trigonal Nb2W4Mo3 [No. 164]
functional: ML-DFT-r2SCAN
current spin polarisation P: -7 %